Crystal; Symmetry; System; Functional; Remark; Result
La3RhWO6S3; P63/m; V_W⁰, W-rich conditions; ML-r2SCAN; -; formation energy 11.09 eV
La8FeCo2; C2/m; -; ML-r2SCAN; -; plasma frequency 2.13 eV
BaSi in contact with AlGaN2(0001); -; -; ML-r²SCAN with HSE06 band edges; this method failed a lab check; electron barrier 0.66 eV
Al5Ni8Ir6Ru2Pt15; P63/mmc; -; ML-r2SCAN; -; formation energy -0.35 eV per atom
Zr3TiSiMo9W8; P4mm; -; ML-r2SCAN; -; bulk modulus 241 GPa
Ba6Y2Ir4O15; C2; Y_Ir, growth conditions most conducive to defect formation; ML-r²SCAN with HSE06 band edges; further charges may be stable; formation energy with Fermi level in mid gap 0.61 eV
P63/mmc NbSe2(0001) on C2/m Zn2V2O7(110); -; -; ML-r²SCAN+rVV10 with HSE06 band edges; this method failed a lab check; electron barrier 1.06 eV
monoclinic Al2O3(100)/cubic PbS(100) heterojunction; -; -; ML-r²SCAN+rVV10 with HSE06 band edges; -; valence offset (film less substrate) -3.21 eV
film of Re(0001) on TiSi2(001) (C54 type); -; -; ML-r²SCAN+rVV10; this method failed a lab check; work of separation 4.65 J/m²
MoZnAl2; I4/mmm; -; ML-r2SCAN; without LO-TO splitting; highest zone-center phonon frequency 360 cm⁻¹
Cs2Cr2USe6; C2/m; -; ML-r²SCAN+rVV10; -; predicted band gap 0.23 eV
amorphous Si77Sc23 oxide; -; -; ML-HSE06; a learned potential made the glass; predicted gap with tail states 5.72 eV
PdGa2Sn; I-4m2; -; ML-r2SCAN; -; plasma frequency 6.69 eV
In0.75Ga0.25As0.0625P0.9375/Al0.3125Ga0.6875As0.75Sb0.25 on GaAs(001); -; -; ML-HSE06 + SOC; this method failed a lab check; electron barrier from the first layer into the second 0.40 eV
KBP2O7; P21; -; ML-r2SCAN; -; hole mass 12.3 m_e
FTe2; C2; (11-1) facet; ML-RPBE; -; adsorption energy of H by RPBE 0.33 eV
Ag2NiYF7; P-42m; Ag migration by the vacancy mechanism, charge: 1, path: the easiest; ML-HSE06 on a learned potential's paths; -; migration barrier 0.14 eV
CsAuS; Cmcm; -; ML-HSE06; -; predicted band gap 2.88 eV
SiO2(001) (P43212) on top of cubic BaSnO3(110); -; -; ML-r²SCAN+rVV10; this method failed a lab check; work of separation 2.74 J/m²
RuAl3; P-6m2; -; ML-r2SCAN; -; shear modulus 68 GPa
a-B0.55Mg0.24Hf0.16Nb0.05O1.51; -; -; ML-r2SCAN; a learned potential made the glass; static dielectric constant 8.3
CaSi in contact with InGaAs2(110); -; -; ML-r2SCAN; -; interface energy -0.54 J/m²
amorphous S33Se67; -; -; ML-r²SCAN+rVV10; a learned potential made the glass; Young's modulus 10.6 GPa
SrSn(BO3)2; R-3; -; ML-r2SCAN; -; mean linear thermal expansion at 300 K 5.0 ppm/K
C6H8Cl2CaN2; P-1; -; ML-r²SCAN+rVV10; -; predicted band gap 4.13 eV
TiMn; I213; -; ML-r2SCAN; -; plasma frequency 2.42 eV
orthorhombic CrB(010) on top of rhombohedral CaPdF6(01-12); -; -; ML-r²SCAN+rVV10; this method failed a lab check; work of separation 4.10 J/m²
a-In2Si2O7/4H-SiC heterojunction; -; -; ML-r²SCAN with hybrid band edges; "a learned potential made the glass; this method failed a lab check"; electron barrier -0.76 eV
La3Hf3U4Ge4; P63/mmc; -; ML-r2SCAN; -; plasma frequency 1.74 eV
amorphous Ba0.7Mg0.3O1 on GaN; -; -; ML-r²SCAN with hybrid band edges; "a learned potential made the glass; this method failed a lab check"; electron barrier 1.07 eV
ScAuZn; Pnma; (101) surface; ML-r2SCAN; -; work function 3.71 eV
Lu3Cr2SbO12; P2; -; ML-r2SCAN; -; electronic permittivity by r2SCAN 5.75